Estimates for ideal, clean interfaces

{"formula": "RuAl(110) coating on α-silicon nitride-type Si₃N₄(10−10)", "xc": "ML-r2SCAN+rVV10", "remark": "this method failed its lab check", "ideal work of separation (W_sep) [J m⁻²]": 2.7}
{"formula": "Fm-3m PaN(111) with a Pbcn Mo₂C(101) overlayer", "xc": "ML-r2SCAN+rVV10", "separation work [J m⁻²]": 4.33}
{"formula": "F-43m ZnSe(110) with a Fm-3m Rh₂P(110) overlayer", "xc": "ML-r2SCAN+rVV10", "remark": "this method failed a lab check: work of separation", "separation work [J m⁻²]": 1.54}
{"formula": "P6₃/mmc Hf(0001) with a P6₃/mmc Ti₃AlC₂(0001) overlayer", "xc": "ML-r2SCAN+rVV10", "separation work [J m⁻²]": 4.21}
{"formula": "Fm-3m Ca(100) with a Pm-3m ScRh₃(111) overlayer", "xc": "ML-r2SCAN+rVV10", "separation work [J m⁻²]": 2.32}
{"formula": "Pm-3m Ba3SnO(111) on Fd-3m Ge(111)", "xc": "ML-r2SCAN+rVV10", "remark": "this method failed a lab check: work of separation", "separation work [J m⁻²]": 1.98}
{"formula": "P4/mmm MnGa(001) with an I4/mmm Pa(110) overlayer", "xc": "ML-r2SCAN+rVV10", "separation work [J m⁻²]": 3.76}
{"formula": "I4/mcm Pt₃Ge(211) with a Pnma Ru₂Si(001) overlayer", "xc": "ML-r2SCAN+rVV10", "separation work [J m⁻²]": 3.77}
{"formula": "P6₃mc BeO(10-10) with a Pm-3m YbIn(111) overlayer", "xc": "ML-r2SCAN+rVV10", "remark": "this method failed a lab check: work of separation", "separation work [J m⁻²]": 1.25}
{"formula": "F-43m NdPdBi(110) with an Im-3m Na(110) overlayer", "xc": "ML-r2SCAN+rVV10", "remark": "this method failed a lab check: work of separation", "separation work [J m⁻²]": 1}
{"formula": "F-43m InP(110) with a R32 Ni₃S₂(01-12) overlayer", "xc": "ML-r2SCAN+rVV10", "remark": "this method failed a lab check: work of separation", "separation work [J m⁻²]": 1.42}
{"formula": "I4/mcm Ta2B(001) on P4/nmm ThOSe(001)", "xc": "ML-r2SCAN+rVV10", "remark": "this method failed a lab check: work of separation", "separation work [J m⁻²]": 2.34}